{"formula": "Ga2Zn3La3", "sg": "No. 63", "xc": "ML-DFT (r2SCAN)", "E_form [eV atom⁻¹]": -0.5}
{"formula": "silver containing dissolved hydrogen at 600 kelvin", "xc": "ML-DFT (r2SCAN)", "Gibbs free energy of grain boundary segregation [eV]": 0.0}
{"formula": "amorphous Si62Ba29B9 oxide", "xc": "ML-r²SCAN+rVV10", "remark": "a learned potential made the glass", "density [g/cm^3]": 3.4}
{"formula": "In4ScCa3", "sg": "No. 123", "case": "In interstitial migration, path: the easiest", "xc": "ML-r²SCAN on a learned potential's paths", "migration barrier [eV]": 0.3}
{"formula": "V3S", "sg": "No. 133", "case": "(110)-oriented surface", "xc": "ML-DFT (r2SCAN)", "work function Φ [eV]": 3.6}
{"formula": "InxAl1−xP (x = 0.0625)/InxGa1−xP (x = 0.25) heterojunction on GaP0.75Sb0.25(001)", "xc": "ML-HSE06 with spin–orbit coupling", "remark": "this method failed a lab check", "conduction band offset Ec(In0.25Ga0.75P) − Ec(In0.0625Al0.9375P) [eV]": 0.5}
{"formula": "Sn4Cu3IrZn2", "sg": "No. 115", "xc": "ML-DFT (r2SCAN)", "plasma frequency [eV]": 5.7}
{"formula": "Mn2Ti3Ge3", "sg": "No. 193", "xc": "ML-DFT (r2SCAN)", "E_form [eV atom⁻¹]": -0.5}
{"formula": "In0.9375Ga0.0625As/In0.625Ga0.375As on InAs0.4375P0.5625(001)", "xc": "ML-HSE06 with spin–orbit coupling", "remark": "this method failed a lab check", "valence band offset Ev(In0.9375Ga0.0625As) − Ev(In0.625Ga0.375As) [eV]": 0.0}
{"formula": "InxGa1−xP (x = 0.9375)/InP heterojunction on InP(001)", "xc": "ML-HSE06 with spin–orbit coupling", "remark": "this method failed a lab check", "conduction band offset Ec(InP) − Ec(In0.9375Ga0.0625P) [eV]": 0.0}
{"formula": "RuCo3Lu2", "sg": "No. 194", "xc": "ML-DFT (r2SCAN)", "estimated band-gap energy [eV]": 0.0}
{"formula": "TlLiB2Cl8", "sg": "No. 148", "xc": "ML-r²SCAN+rVV10", "hole eff. mass [m0]": 5}
{"formula": "interface between VSi2 and AlP(001)", "xc": "ML-DFT (r2SCAN)", "specific interface energy γi [J/m²]": 1.8}
{"formula": "amorphous Si0.49La0.36Ta0.15O1.895", "xc": "an ML model of a learned potential", "density [g/cm^3]": 4.7}
{"formula": "Os5TiSi", "sg": "No. 123", "case": "(113)-oriented surface", "xc": "ML-DFT (r2SCAN)", "specific surface energy [J/m²]": 2.6}
{"formula": "In3AlSb4", "sg": "I-42m", "case": "(100) surface", "xc": "ML-r²SCAN+rVV10", "ionisation energy [eV]": 4.8}
{"formula": "AlBO3", "sg": "P6322", "xc": "ML-DFT (r2SCAN)", "compression modulus [GPa]": 237}
{"formula": "SrGa2SiO6", "sg": "P21/c", "xc": "ML-DFT (r2SCAN)", "shear modulus G [GPa]": 43}
{"formula": "In4As3P", "sg": "No. 215", "case": "Zn substituting for In", "xc": "ML-DD-RSH-CAM", "remark": "further charges may be stable", "(0/-) defect level above the top of the valence band [eV]": 0.0}
{"formula": "amorphous SiYTiOxNy (Si:Y:Ti = 68:30:2, O:N = 86:14)", "xc": "ML-DFT (r2SCAN)", "remark": "a learned potential made the glass", "form. energy [eV atom⁻¹]": -2.9}
{"formula": "AlAgSiSe4", "sg": "No. 82", "case": "at 300 K", "xc": "ML-r²SCAN+rVV10", "lattice contribution to thermal conductivity in the isotopically pure limit [W/mK]": 2.1}
{"formula": "PtRh3H", "sg": "No. 221", "xc": "ML-DFT (r2SCAN)", "compression modulus [GPa]": 262}
{"formula": "CrP2 on InAlP2(110)", "xc": "ML-r²SCAN with HSE06 band edges", "remark": "this method failed a lab check", "n-type SBH [eV]": 1.0}
{"formula": "SnFe2Pa", "sg": "No. 194", "xc": "ML-DFT (LDA)", "shear modulus G [GPa]": 51}